Surrogate-model predictions

Compound; Method; Work of separation [J/m²]
tetragonal Y2BiO2(001) on a cubic TbHg(111) substrate; ML-predicted r²SCAN+rVV10; 2.19
cubic NaBr(100) on a tetragonal Na2HgO2(001) substrate; ML-predicted r²SCAN+rVV10; 0.25